Machine-learning estimates, not calculations

Crystal, Space group, System, Method, Remark, Result
MoS₂, P6₃/mmc, "migration of the Bi interstitial, bulk 2H, triply positive", ML-DFT (r2SCAN), -, migration barrier 1.56 eV
monoclinic HfO₂, -, Oᵢ–Y_Hf, ML-predicted hybrid DFT (HSE06), shallow levels aren't counted, trap depth E_c − E_t (3-/-) 3 eV